# Values estimated by a neural network (not simulated directly)

| compound | space group | system | theory | remark | ionization potential (IP) [eV] |
|---|---|---|---|---|---|
| Fr5InTe4 | C2 | (110) surface plane, from the bulk band edges | ML-HSE | - | 3.8 |
| NaMnPO4 | Cmcm | (110) surface plane, from the bulk band edges | ML-r2SCAN+U | - | 4.9 |
| Na3Pr2YO6 | I-4m2 | (112) surface plane, from the bulk band edges | ML-HSE | 4f levels left out | 4.9 |
| Ga(ClO3)3 | C2 | (11-1) surface plane, from the bulk band edges | ML-r²SCAN | - | 8.7 |
| NaPr(SO4)2 | P-1 | (001) surface plane, from the bulk band edges | ML-r²SCAN | 4f levels left out | 8.3 |
| AgSbSe2 | Pnma | (102) surface plane, from the bulk band edges | ML-HSE | - | 5.5 |
| SbBrF2 | P21/c | (10-2) surface plane, from the bulk band edges | ML-r²SCAN | - | 7.1 |
| MgHgTe2 | Amm2 | (010) surface, from the bulk band edges | ML-r2SCAN+rVV10 | - | 5.5 |